Machine-learning estimates, not calculations

1. MoO2(010) [P21/c]/CaPdF6(11-20) [R-3] interface: estimated r2SCAN+rVV10 (remark: this method failed a lab check: work of separation) W_sep 1.2 J m⁻²
2. PdCu3(111) [Pm-3m]/Ti8C5(01-12) [R-3m] interface: estimated r2SCAN+rVV10 W_sep 3.1 J m⁻²
3. I4/mmm WSi2(001) on P63/mmc Ti2InN(0001): estimated r2SCAN+rVV10 W_sep 4.8 J m⁻²
4. P-3m1 ThCu2P2(0001) on Ibam SiS2(100): estimated r2SCAN+rVV10 W_sep 0.3 J m⁻²